amorphous Hf79Y21 oxynitride with 23% N / ML-r2SCAN+rVV10 (remark: a learned potential made the glass) / gravimetric density 8.81 g/cm^3
Ge–Sb–Se glass (6 at.% Ge, 43 at.% Sb and 51 at.% Se) / ML-r2SCAN+rVV10 (remark: a learned potential made the glass) / gravimetric density 5.27 g/cm^3
AlBaOx glass (Al:Ba = 87:13) / ML-r2SCAN+rVV10 (remark: a learned potential made the glass) / gravimetric density 3.49 g/cm^3
In–Hf–Te glass (42 at.% In, 28 at.% Hf and 30 at.% Te) / ML-r2SCAN+rVV10 (remark: a learned potential made the glass) / gravimetric density 8.37 g/cm^3
amorphous Co55Zr31In14 oxide / ML-r2SCAN+rVV10 (remark: a learned potential made the glass) / gravimetric density 5.78 g/cm^3
AlNaSiZrOx glass (Al:Na:Si:Zr = 40:26:21:13) / ML-r2SCAN+rVV10 (remark: a learned potential made the glass) / gravimetric density 2.98 g/cm^3
PbZrLaOx glass (Pb:Zr:La = 59:31:10) / ML-r2SCAN+rVV10 (remark: a learned potential made the glass) / gravimetric density 7.12 g/cm^3
silicon hafnium oxide glass (Si0.84Hf0.16O2) / ML-r2SCAN+rVV10 (remark: a learned potential made the glass) / gravimetric density 3.13 g/cm^3
gallium yttrium oxide glass (Ga0.95Y0.05O1.5) / ML-r2SCAN+rVV10 (remark: a learned potential made the glass) / gravimetric density 5.24 g/cm^3
amorphous Si89Al7B4 oxide / ML-r2SCAN+rVV10 (remark: a learned potential made the glass) / gravimetric density 2.22 g/cm^3
non-crystalline Fe–Ti–Si–B (42 at.% Fe, 21 at.% Ti, 14 at.% Si and 23 at.% B) / ML-DFT-r2SCAN (remark: a learned potential made the glass) / gravimetric density 5.90 g/cm^3
As–Te–Se–S glass (6 at.% As, 56 at.% Te, 8 at.% Se and 30 at.% S) / ML-r2SCAN+rVV10 (remark: a learned potential made the glass) / gravimetric density 4.75 g/cm^3
TiMgOx glass (Ti:Mg = 81:19) / ML-r2SCAN+rVV10 (remark: a learned potential made the glass) / gravimetric density 3.82 g/cm^3
Si-Al-Zr-O-N glass (cation ratio Si:Al:Zr = 60:32:8, N/(N+O) = 0.21) / ML-r2SCAN+rVV10 (remark: a learned potential made the glass) / gravimetric density 2.93 g/cm^3
amorphous Ga54Hf46 oxide / ML-r2SCAN+rVV10 (remark: a learned potential made the glass) / gravimetric density 7.33 g/cm^3
BiTiNbOx glass (Bi:Ti:Nb = 57:29:14) / ML-r2SCAN+rVV10 (remark: a learned potential made the glass) / gravimetric density 7.03 g/cm^3